A fitted model's guesses

With ML-r²SCAN, we obtain for IrZnGe (I4/mmm, no. 139) a free-carrier plasma frequency of 5.3 eV.
Calculations on a-Ge–As–Se (39 at.% Ge, 36 at.% As and 25 at.% Se) with ML-r2SCAN+rVV10 (remark: a learned potential made the glass) yield a mass density of 4.9 g/cm^3.
Calculations on HfOF5 (Pna21) with ML-r2SCAN+rVV10 yield a conduction-band effective mass of 17 m_0.
Calculations on the Fe_Be defect in BeCN₂ (I-4m2, no. 119) with ML-HSE (remark: further charges may be stable) yield an E(+/0) - E_VBM of 0.8 eV.
With ML-r2SCAN+rVV10, we obtain for single-layer WSi₂N₄/Cu(100) a work of separation without relaxation of 0.5 J m-2.
With ML-r²SCAN, we obtain for the Zr₅O₄P₄ (100) surface (F-43m, no. 216) a surface energy of 1.0 J m-2.
Calculations on the neutral V_Te defect in InSTe₄ (P-1, no. 2) (Te-rich) with ML-r²SCAN yield an E_f of 0.4 eV.
Calculations on a-Ge–Te–Se (5 at.% Ge, 70 at.% Te and 25 at.% Se) with ML-r2SCAN+rVV10 (remark: a learned potential made the glass) yield a mass density of 5.4 g/cm^3.